Surrogate-model predictions

[surrogate HSE06 hybrid DFT] 4H-SiC in P63mc, B on C's site next to Mg on Si's site (remark: shallow levels aren't counted): (+1/0) charge transition level above the VBM = 0.43 eV
[ML-predicted HSE06 hybrid DFT] m-HfO2, Na interstitial defect adjacent to a Zr-for-Hf substitution (Na_i–Zr_Hf) (remark: shallow levels aren't counted): (0/−1) charge transition level above the VBM = 5.45 eV
[ML-estimated HSE06 hybrid DFT] GaN in P63mc, Ag migration by the interstitial mechanism, wurtzite, charge +1: migration barrier = 0.83 eV